Surrogate-model predictions

{"formula": "CuGaO2 (01-12) [R-3m]/LaOBr (001) [P4/nmm] interface", "xc": "ML-predicted r2SCAN+rVV10", "work of separation [J/m²]": 0.36}
{"formula": "Ta (110) [Im-3m]/LiPb (01-12) [R-3m] interface", "xc": "ML-predicted r2SCAN+rVV10", "work of separation [J/m²]": 2.14}
{"formula": "Al (100) [Fm-3m]/SrHg (100) [Pm-3m] interface", "xc": "ML-predicted r2SCAN+rVV10", "work of separation [J/m²]": 1.82}
{"formula": "IrO2 (110) [P42/mnm]/Nb6C5 (021) [C2/m] interface", "xc": "ML-predicted r2SCAN+rVV10", "work of separation [J/m²]": 3.16}
{"formula": "CuAu3 (111) [Pm-3m]/Cu (111) [Fm-3m] interface", "xc": "ML-predicted r2SCAN+rVV10", "work of separation [J/m²]": 2.88}
{"formula": "P63/mmc Ru(10-11) on R-3 MgPdF6(01-12)", "xc": "ML-predicted r2SCAN+rVV10", "remark": "this method failed a lab check: work of separation", "work of separation [J/m²]": 3.01}
{"formula": "P63mc CdSe(10-10) on I-42d CaGeN2(100)", "xc": "ML-predicted r2SCAN+rVV10", "work of separation [J/m²]": 1.13}
{"formula": "Al (111) [Fm-3m]/KLaTe2 (10-14) [R-3m] interface", "xc": "ML-predicted r2SCAN+rVV10", "remark": "this method failed a lab check: work of separation", "work of separation [J/m²]": 0.53}
{"formula": "Ir2P (110) [Fm-3m]/Nb3Sn (110) [Pm-3n] interface", "xc": "ML-predicted r2SCAN+rVV10", "work of separation [J/m²]": 5.17}
{"formula": "Cd (0001) on a GaN (10−10) substrate", "xc": "ML-predicted r2SCAN+rVV10", "remark": "this method failed its lab check", "work of separation [J/m²]": 1}
{"formula": "As (0001) [R-3m]/RbYS2 (10-14) [R-3m] interface", "xc": "ML-predicted r2SCAN+rVV10", "remark": "this method failed a lab check: work of separation", "work of separation [J/m²]": 0.32}
{"formula": "P213 PdGa(110) on C2/m Ni3Sn4(20-1)", "xc": "ML-predicted r2SCAN+rVV10", "work of separation [J/m²]": 2.51}
{"formula": "P63/mmc Co(0001) on Fm-3m Li3Sb(100)", "xc": "ML-predicted r2SCAN+rVV10", "remark": "this method failed a lab check: work of separation", "work of separation [J/m²]": 1.47}
{"formula": "Ti2AlN (0001) [P63/mmc]/NdAlO3 (11-20) [R-3c] interface", "xc": "ML-predicted r2SCAN+rVV10", "remark": "this method failed a lab check: work of separation", "work of separation [J/m²]": 2.56}
{"formula": "WC (11-20) [P-6m2]/B (10-11) [R-3m] interface", "xc": "ML-predicted r2SCAN+rVV10", "remark": "this method failed a lab check: work of separation", "work of separation [J/m²]": 4.1}
{"formula": "SrZnF4 (112) [I41/a]/KErTe2 (0001) [R-3m] interface", "xc": "ML-predicted r2SCAN+rVV10", "work of separation [J/m²]": 0.43}
{"formula": "LaPd3 (111) [Pm-3m]/TiSe2 (0001) [P-3m1] interface", "xc": "ML-predicted r2SCAN+rVV10", "work of separation [J/m²]": 1.65}
{"formula": "Ba2TiO4 (001) [P21/c]/Cu2CdGeS4 (010) [Pmn21] interface", "xc": "ML-predicted r2SCAN+rVV10", "work of separation [J/m²]": 0.76}
{"formula": "SrTl (110) [Pm-3m]/SiC2N4 (110) [Pn-3m] interface", "xc": "ML-predicted r2SCAN+rVV10", "remark": "this method failed a lab check: work of separation", "work of separation [J/m²]": 0.81}
{"formula": "InTe (100) [Fm-3m]/FeCo (110) [Pm-3m] interface", "xc": "ML-predicted r2SCAN+rVV10", "work of separation [J/m²]": 1.77}
{"formula": "R-3m LiPb(11-20) on P-1 HfZrO4(001) [baddeleyite (001)]", "xc": "ML-predicted r2SCAN+rVV10", "remark": "this method failed a lab check: work of separation", "work of separation [J/m²]": 1.15}
{"formula": "Cu3Sn (100) [Pmmn]/MoSi2 (110) [I4/mmm] interface", "xc": "ML-predicted r2SCAN+rVV10", "work of separation [J/m²]": 2.59}
{"formula": "Al (111) on a Mo5Si3 (101) substrate", "xc": "ML-predicted r2SCAN+rVV10", "remark": "this method has passed no lab check, and failed one on pairs that react", "work of separation [J/m²]": 3.33}
{"formula": "P6/mmm HfB2(10-11) on Fm-3m Ni(110)", "xc": "ML-predicted r2SCAN+rVV10", "work of separation [J/m²]": 3.82}
{"formula": "Ca (111) [Fm-3m]/FeAs2 (010) [Pnnm] interface", "xc": "ML-predicted r2SCAN+rVV10", "remark": "this method failed a lab check: work of separation", "work of separation [J/m²]": 1.98}
{"formula": "K2O (111) [Fm-3m]/ZnGeN2 (010) [Pna21] interface", "xc": "ML-predicted r2SCAN+rVV10", "work of separation [J/m²]": 0.58}
{"formula": "Ta2B (101) [I4/mcm]/ZrGe2 (001) [Cmcm] interface", "xc": "ML-predicted r2SCAN+rVV10", "work of separation [J/m²]": 3.44}
{"formula": "Hf (0001) [P63/mmc]/Ni2In3 (01-11) [P-3m1] interface", "xc": "ML-predicted r2SCAN+rVV10", "work of separation [J/m²]": 3.07}
{"formula": "Ag (110) [Fm-3m]/Ga (111) [Cmce] interface", "xc": "ML-predicted r2SCAN+rVV10", "work of separation [J/m²]": 1.84}
{"formula": "Ni3Se2 (10-11) [R32]/W2B (211) [I4/mcm] interface", "xc": "ML-predicted r2SCAN+rVV10", "work of separation [J/m²]": 2.65}
{"formula": "Im-3m W(100) on P4/mmm TiAlN2(001) [rock salt (100)]", "xc": "ML-predicted r2SCAN+rVV10", "work of separation [J/m²]": 3.8}
{"formula": "Pm-3n Cr3Si(111) on P63/mmc AlTi4N3(0001)", "xc": "ML-predicted r2SCAN+rVV10", "work of separation [J/m²]": 4.94}